A fitted model's guesses (not calculations):

Within ML-r²SCAN, glassy iron-cobalt-yttrium-phosphorus (55 at.% Fe, 18 at.% Co, 3 at.% Y and 24 at.% P) (remark: a learned potential made the glass; the modulus is about 15% above a fully relaxed glass's) is found to have a Young's modulus (Y) of 148 GPa. germanium-silicon-antimony-tellurium glass (13 at.% Ge, 21 at.% Si, 19 at.% Sb and 47 at.% Te) was studied in ML-r²SCAN+rVV10 (remark: a learned potential made the glass), where its Young's modulus (Y) equals 25 GPa.